Estimates, from a fitted model

For each compound: ML-estimated band-gap energy [eV]; ML-estimated formation enthalpy [eV/atom]; ML-estimated bulk modulus B [GPa]; ML-estimated indentation hardness [GPa]
NaInF4: 7.42, -2.87, 63, 1.43
NaSr2Al(CN2)4 [C2/c]: 4.28, -0.69, 61, 4.80
NaAg5Te3 [P42/mnm]: 0.59, -0.28, 40.4, 0.54
Ba1.012Sr0.8H2.618Cl: 3.28, -1.29, 34.0, 2.06
V2Ga5Te2: 0.55, -0.40, 68, 2.94
Rb4Bi2Se5: 1.29, -0.94, 18.6, 0.75
Sr3Ga0.1Al0.9N3 [P63/m]: 1.62, -1.01, 78, 5.2
NaF0.2I0.8: 5.65, -1.70, 19.8, 0.271